Surrogate-model predictions

wurtzite ZnO, P on Zn's site next to interstitial Zn; ML-HSE06; fixed-charge binding energy (q = +3) -0.42 eV
A-La2O3, Se_O-Zr_La complex; surrogate HSE06; binding energy (positive if they attract) (between neutral defects) 0.7 eV